* Ge covered by Tm0.9Y0.1O1.5: ML-r2SCAN with hybrid band edges (remark: a learned potential made the glass; this method failed a lab check; 4f levels left out) conduction band offset (insulator relative to the semiconductor) 2.63 eV
* InGaAs2 covered by N0.6Al0.4O2.1: ML-r2SCAN with hybrid band edges (remark: a learned potential made the glass; this method failed a lab check) conduction band offset (insulator relative to the semiconductor) 3.34 eV
* amorphous Ca2Al2O5 on GaN: ML-r2SCAN with hybrid band edges (remark: a learned potential made the glass; this method failed a lab check) conduction band offset (insulator relative to the semiconductor) 1.86 eV
* Si covered by Sc0.8Mg0.2O1.4: ML-r2SCAN with hybrid band edges (remark: a learned potential made the glass; this method failed a lab check) conduction band offset (insulator relative to the semiconductor) 1.68 eV
* WS2 monolayer covered by SiTiO4: ML-r2SCAN with hybrid band edges (remark: a learned potential made the glass; this method failed a lab check) conduction band offset (insulator relative to the semiconductor) 0.75 eV
* AlGaAs2 covered by Zn0.9Al0.1O1.05: ML-r2SCAN with hybrid band edges (remark: a learned potential made the glass; this method failed a lab check) conduction band offset (insulator relative to the semiconductor) -0.97 eV
* GaAs covered by Er0.7Si0.3O1.65: ML-r2SCAN with hybrid band edges (remark: a learned potential made the glass; this method failed a lab check; 4f levels left out) conduction band offset (insulator relative to the semiconductor) 2.42 eV
* WSe2 monolayer covered by Hf0.1Zr0.9O2: ML-r2SCAN with hybrid band edges (remark: a learned potential made the glass; this method failed a lab check) conduction band offset (insulator relative to the semiconductor) 1.08 eV